Surrogate-model predictions:

crystal & space group & functional & stiffness matrix element C$_{33}$ [GPa] \\
\hline
Ta$_{3}$ZnGe$_{2}$ & P6$_{3}$/mmc, #194 & ML-DFT (r2SCAN) & 303 \\